{"formula": "GaSb/In0.75Ga0.25As0.5625Sb0.4375 on InP(001)", "xc": "ML-HSE06 + spin-orbit coupling", "remark": "this method failed a lab check", "conduction-band edge of the second layer above that of the first layer [eV]": -0.75}
{"formula": "ordered Sr0.5Ca0.5RuO3", "sg": "Pmc2_1, #26", "xc": "ML-r2SCAN meta-GGA", "remark": "without LO-TO splitting", "highest-frequency Γ mode without LO–TO splitting [1/cm]": 661}
{"formula": "Zn4V2O9", "sg": "P2_1, #4", "case": "Cl(O) defect", "xc": "ML-r2SCAN with HSE06 band edges", "remark": "further charges may be stable", "transition level ε(+1/0) measured from the VBM [eV]": 2.75}
{"formula": "Cs3Zn2F7", "sg": "I4/mmm, #139", "xc": "ML-r2SCAN meta-GGA", "remark": "without LO-TO splitting", "highest-frequency Γ mode without LO–TO splitting [1/cm]": 401}
{"formula": "CdInCrS4", "sg": "Fmm2, #42", "xc": "ML-r2SCAN meta-GGA", "isotope-pure κph at T = 300 K, averaged over directions (BTE, r2SCAN) [W/(m K)]": 4.7}
{"formula": "a-Ti-Ba-O-N (cation ratio Ti:Ba = 58:42, N/(N+O) = 0.35)", "xc": "ML-r2SCAN+rVV10", "remark": "a learned potential made the glass", "mass density [g cm⁻³]": 4.66}
{"formula": "V4GeAsN2", "sg": "P-4m2", "xc": "ML-r2SCAN meta-GGA", "intrinsic resistivity at 300 K [micro-ohm cm]": 53}
{"formula": "PuNi3-type YIr3", "xc": "ML-r2SCAN, from the Fermi surface", "average unscreened plasma frequency [eV]": 3.09}